Machine-learning estimates, not calculations

| Formula | System | Functional | Binding energy of the complex (isolated defects minus complex) for neutral pair from neutral constituents [eV] |
|---|---|---|---|
| AlN | Fe_Al-P_N pair | ML-predicted HSE06 | 0.46 |